CdBe3Te4 (space group P-43m) was studied in ML-r2SCAN+rVV10 (remark: without LO-TO splitting), where its highest optical phonon frequency at Γ equals 482 1/cm.
CuF2 (space group Pbca) was studied in ML-r²SCAN (remark: without LO-TO splitting), where its highest optical phonon frequency at Γ equals 535 1/cm.
Within ML-r²SCAN, Ag2GaSbSe4 (space group Pmn21) (remark: without LO-TO splitting) is found to have a highest optical phonon frequency at Γ of 251 1/cm.
Within ML-r2SCANh, MnWO4 (space group Ama2) (remark: without LO-TO splitting) is found to have a highest optical phonon frequency at Γ of 916 1/cm.
Within ML-r²SCAN, Ag2Cr2GeO6 (space group F-43m) (remark: without LO-TO splitting) is found to have a highest optical phonon frequency at Γ of 750 1/cm.
BaCuTi4O10 (space group P212121) was studied in ML-r2SCAN+U (remark: without LO-TO splitting), where its highest optical phonon frequency at Γ equals 853 1/cm.
Within ML-r2SCAN+rVV10, Ag2MgSnTe2S2 (space group Fmm2) (remark: without LO-TO splitting) is found to have a highest optical phonon frequency at Γ of 330 1/cm.
Within ML-r²SCAN, TaNbO5 (space group Cc) (remark: without LO-TO splitting) is found to have a highest optical phonon frequency at Γ of 955 1/cm.
Ca9Mg3Zr2O16 (space group Fm-3m) was studied in ML-r²SCAN (remark: without LO-TO splitting), where its highest optical phonon frequency at Γ equals 643 1/cm.
Within ML-r2SCAN+U, ZnNiAg2Mo4O11 (space group P-4m2) (remark: without LO-TO splitting) is found to have a highest optical phonon frequency at Γ of 754 1/cm.
CsGaHP3O10 (space group P2/c) was studied in ML-r2SCAN0 (remark: without LO-TO splitting), where its highest optical phonon frequency at Γ equals 1972 1/cm.
Within ML-r²SCAN, Dy2Se4O11 (space group C2/c) (remark: without LO-TO splitting) is found to have a highest optical phonon frequency at Γ of 901 1/cm.